ML-r2SCAN+rVV10 predicts that Ba2CuS3 in Cmcm, orthorhombic has a Drude plasma frequency of 1.57 eV.

ML-r2SCAN predicts that Yb6CoGa3 in P21/m, monoclinic has a Drude plasma frequency of 1.27 eV.

ML-r2SCAN gives V6Ag10SnPd2Au2 in Cmcm a Drude plasma frequency of 2.69 eV.

ML-r2SCAN predicts that LiIr2Sn3 in P63/mmc, hexagonal has a Drude plasma frequency of 4.66 eV.